{"compound": "PbHf0.25Ti0.75O3/AgNbO3 on SrTiO3(001)", "method": "an ML model of a dielectric-dependent hybrid + SOC", "remark": "this method failed a lab check", "conduction band lineup (AgNbO₃ measured from PbHf₀.₂₅Ti₀.₇₅O₃) [eV]": -0.48}
{"compound": "Ca2AlTaO6", "space_group": "Fm-3m", "method": "ML-r2SCANh", "low-frequency dielectric constant": 30.3}
{"compound": "Pcca BiGaO3(001) on R-3m KLaO2(0001), fit 4", "method": "ML-r2SCAN+rVV10 with HSE06 band edges", "valence band lineup (BiGaO₃ measured from KLaO₂) [eV]": -2.42}
{"compound": "orthorhombic NaCuUS₃", "space_group": "Cmcm", "method": "ML-r²SCAN", "Tr(κL)/3 of the isotopically pure material at 300 K (BTE, r2SCAN functional) [W m-1 K-1]": 2.00}